These calculated values have been blurred a little, so none is exact.

The value we adopt for the approximate HSE06 binding energy (positive if they attract) (between neutral defects) of a Ti_{Si}-O_{i} pair in 4H-SiC (P6_3mc) is 1.33 eV.
The approximate HSE06 data give the binding energy (positive if they attract) (between neutral defects) for an Al_{Zn}-Si_{Ga} pair in InGaZnO4 (P2/m, chemically ordered alloy) as -0.65 eV.
When C on O's site next to Ti on Hf's site in HfZrO4 (Pc, an ordered alloy) is treated with approximate HSE06, the binding energy (positive if they attract) (between neutral defects) is about 1.16 eV.
Entry for a W_{Mo}-V_{Mo} pair in 2H-MoS2 (P6_3/mmc): approximate HSE06 binding energy (positive if they attract) (between neutral defects) = -0.38 eV.
For a F_{O}-Si_{Ge} pair in argutite (GeO2), the binding energy (positive if they attract) (between neutral defects) expected from approximate HSE06 is 0.25 eV.
The short answer is that the approximate HSE06 binding energy (positive if they attract) (between neutral defects) for a N_{O}-V_{O} pair in tetragonal rutile SnO2 is about 1.5 eV.
